Machine-learning estimates, not calculations

We ran ML-estimated HSE06 on the Ge_Si-C_i pair in α-quartz SiO2 and found that its binding energy evaluated at the conduction band's bottom is 0.4 eV.
We ran estimated HSE06 on the Cu interstitial with interstitial P as its nearest neighbour in zinc-blende InP and found that its binding energy associated with Cu_i(+1) + P_i(-1) → Cu_i–P_i(0) is 0.85 eV.
We ran ML-HSE06 on the first-neighbour pair formed by the Be interstitial and Sn occupying one Ge site in germanium and found that its binding energy with the Fermi level at the valence band's top is 0.04 eV.
When the +4 state of Si in interstitial configuration in litharge-type SnO is calculated with ML-r2SCAN, the migration barrier is 1.53 eV.
We ran estimated HSE06 on K occupying one Zr site immediately neighbouring the Sb_Zr substitutional defect in HfZrO4 (Pc) (an ordered alloy) and found that its fixed-charge binding energy for K_Zr(-1) + Sb_Zr(+1) → K_Zr–Sb_Zr(0) is 0.56 eV.
We ran ML-estimated HSE06 on the nearest-neighbour configuration of a single Si atom replacing Hf and the B_Hf substitutional defect in monoclinic HfO2 (P21/c) and found that its binding energy when E_F lies at the conduction band's bottom is -0.05 eV.
When Sb at a site normally held by Si as a nearest neighbour of an extra F atom between lattice sites in 4H-SiC is calculated with ML-estimated HSE06 (remark: shallow levels aren't counted), the ε(+2/0) − E_V is 0.41 eV.
We ran surrogate HSE06 on Se on N's site next to interstitial Cr in 2H-AlN and found that its complex binding energy for total charge +3 is -1.03 eV.
When Ta atom at an interstitial site, q = +2 in Y3Al5O12 (garnet) is calculated with ML-estimated r2SCAN, the migration enthalpy is 1.41 eV.
When Si on N's site next to Y on Ga's site in wurtzite GaN is calculated with ML-HSE06, the binding energy in the neutral charge state is -0.05 eV.
When Zn occupying one Ca site next to an interstitial H atom in fluorite CaF2 is calculated with estimated HSE06 (remark: shallow levels aren't counted), the transition level below conduction band (+1/-1) is 3.69 eV.
When a F interstitial paired with an extra, interstitial Fe atom in zinc-blende SiGe (an ordered alloy) is calculated with estimated HSE06, the binding energy (positive if they attract) (Fermi level at mid-gap) is 0.61 eV.
When a complex of Al replacing a Zn atom and a Co atom at an interstitial site in wurtzite ZnO is calculated with ML-predicted HSE06, the neutral binding energy is -0.7 eV.
We ran ML-predicted HSE06 on the Ag_Ga-Mn_i complex in zinc-blende GaSb (F-43m) and found that its binding energy associated with Ag_Ga(-1) + Mn_i(+1) → Ag_Ga–Mn_i(0) is 0.97 eV.
We ran ML-predicted HSE06 on the Si_As-C_i complex in zinc-blende GaAs (remark: shallow levels aren't counted) and found that its +1/0 level, VBM-referenced is 0.58 eV.
When one Mn atom in an interstitial position paired with Te at a site normally held by Si at nearest-neighbour distance in silicon is calculated with ML-HSE06 (remark: shallow levels aren't counted), the ε(+1/0) above the valence band maximum is 1.13 eV.
When iron in place of one gallium atom next to substitutional lanthanum on the zinc sublattice in crystalline InGaZnO4, with Ga and Zn ordered in rows is calculated with ML-estimated HSE06, the fixed-charge binding energy (q = 0) is 0.56 eV.
When interstitially diffusing Br carrying total charge -1 in rhombohedral LaAlO3 is calculated with ML-estimated r2SCAN, the migration barrier is 1.2 eV.
We ran ML-predicted HSE06 on La replacing a Ti atom paired with Y at a Ti site in anatase TiO2 (remark: shallow levels aren't counted) and found that its transition level below conduction band (0/-2) is 2.46 eV.
When a single Cr interstitial next to an extra C atom between lattice sites in hexagonal La2O3 is calculated with surrogate HSE06, the pair binding energy at total charge -1 is 1.46 eV.
When the Fe_Ga-Fe_i complex in β-Ga2O3 is calculated with ML-HSE06, the pair binding energy (Fe_Ga(0) + Fe_i(+1) → Fe_Ga–Fe_i(+1)) is 0.26 eV.
We ran ML-predicted HSE06 on the C_Si-Sb_Si complex in β-Si3N4 and found that its complex binding energy, C_Si(0) + Sb_Si(-1) → C_Si–Sb_Si(-1) is 1.26 eV.
When Fe on Hf's site next to P on Si's site in hafnon, HfSiO4 is calculated with ML-HSE06, the binding energy (Fermi level at mid-gap) is 0.49 eV.
When the O_C substitutional defect with one Na atom in an interstitial position as its nearest neighbour in diamond is calculated with ML-predicted HSE06 (remark: shallow levels aren't counted), the +2/+1 level, VBM-referenced is 0.49 eV.